Q: What does ML-HSE06 give for bromine replacing tellurium (Br(Te)) in OsTe2 (Pnnm, No. 58) (remark: further charges may be stable)?
A: The transition level above valence band (0/-1) is 1.0 eV.